- HfOs on InP(001): ML-r²SCAN with HSE06 band edges (remark: this method failed a lab check) Schottky barrier to the conduction band 0.3 eV
- LaGe/CdSe (0001) metal-semiconductor junction: ML-r²SCAN with HSE06 band edges (remark: this method failed a lab check) Schottky barrier to the conduction band -0.6 eV